| Compound | Symmetry | System | Theory | Remark | Formation energy ΔE_f with the Fermi level at the center of the bandgap [eV] |
|---|---|---|---|---|---|
| CdP2 | P43212, No. 96 | H_i defect, in the growth that favours it most | ML-r²SCAN with HSE06 band edges | further charges may be stable | 1.55 |